ML-r²SCAN+rVV10 gives ML Sb2Te3 in contact with Os (0001) a Wad (unrelaxed) of 2.0 J/m².
ML-r²SCAN+rVV10 gives ML PdSe2 in contact with TaC (100) a Wad (unrelaxed) of 1.5 J/m².
ML-r²SCAN+rVV10 predicts that ML Bi2Te3 in contact with RuAl (110) has a Wad (unrelaxed) of 2.3 J/m².
ML-r²SCAN+rVV10 gives monolayer MoTe2 on Ti(10-11) a Wad (unrelaxed) of 1.8 J/m².
ML-r²SCAN+rVV10 gives ML SnSe in contact with Au (100) a Wad (unrelaxed) of 1.0 J/m².
ML-r²SCAN+rVV10 gives monolayer SnSe on ZrSiSe a Wad (unrelaxed) of 0.4 J/m².
ML-r²SCAN+rVV10 gives ML MoSSe (S side down) in contact with Td-WTe2 a Wad (unrelaxed) of 0.3 J/m².
ML-r²SCAN+rVV10 predicts that ML WSi2N4 in contact with Au (111) has a Wad (unrelaxed) of 0.5 J/m².
ML-r²SCAN+rVV10 gives monolayer MoSSe (Se side down) on As(0001) a Wad (unrelaxed) of 0.3 J/m².
ML-r²SCAN+rVV10 predicts that monolayer WSSe (Se side down) on TiTe2 has a Wad (unrelaxed) of 0.3 J/m².
ML-r²SCAN+rVV10 gives monolayer phosphorene on Co(10-10) a Wad (unrelaxed) of 3.8 J/m².
ML-r²SCAN+rVV10 gives ML antimonene in contact with Bi (0001) a Wad (unrelaxed) of 0.3 J/m².